ML-r2SCAN gives Ta$_{5}$Co (Cmmm) a magnetisation μ$_{0M}$ of 0.04 T.